Source of all values: a machine-learned model estimating the named method's output, not calculations or measurements. Some random noise has been added.

This section concerns the Na interstitial added to a vacancy decorated with one Sn on adjacent substitutional sites in diamond cubic Si (Fd-3m, #227), whose interstitial binding energy (relative to the existing neutral cluster and a distant neutral interstitial, positive if bound) in estimated HSE06 hybrid DFT is about 1.8 eV.
[estimated r2SCAN meta-GGA] The dopant segregation energy (best interface site relative to the semiconductor interior, negative if the interface is preferred) for a single Ta interstitial at the interface of a-Lu0.8Nb0.2O1.7 on Ge(100) (remark: an idealized interface; a learned potential made the glass) is -4.5 eV.
Within the estimated HSE06 hybrid DFT approximation, the neutral complex binding energy for the 1NN complex of the C_S substitutional defect with N at a site normally held by S in single-layer WS2 takes the value about 1.68 eV.
Estimated r2SCAN meta-GGA puts the segregation energy (energy change on moving the dopant from inside the semiconductor to its most stable interface site) for an interface between V5Si3 and Ge(100) containing the S_Ge substitutional defect (remark: an idealized interface) at -3.5 eV.
Entry for an interstitial C atom at the boundary between Si(100) and a film of CaBi2 (remark: an idealized interface): estimated r2SCAN meta-GGA interfacial segregation energy = about -2.4 eV.
Turning to In occupying one Si site in the interfacial region of Os (hcp)/Si(111) (remark: an idealized interface), the estimated r2SCAN meta-GGA interfacial dopant segregation energy amounts to -1.0 eV.
Note that the estimated r2SCAN meta-GGA relaxed separation energy per unit area for a film of CuPd(110) on SiO2(111) (α-cristobalite type) with Si impurities at 1.9e14 cm⁻² at the interface (remark: not checked against measurements) is 0.7 J/m^2.
Modelling the complex formed by Be at the Ge position and an interstitial H atom in zinc blende SiGe (F-43m, ordered arrangement of the alloy atoms) with estimated HSE06 hybrid DFT, one finds that the binding energy of the complex (positive if bound) for neutral pair from neutral constituents is 2.2 eV.
For the film-substrate work of separation (including relaxation, with the impurity remaining on the surface where it is more stable) of the AgMg(110)/orthorhombic perovskite-type LaScO3(100) junction incorporating F at a coverage of 2/3 ML (remark: this method failed a lab check: a work of adhesion's change between two substrates), estimated r²SCAN+rVV10 yields 1.1 J/m^2.
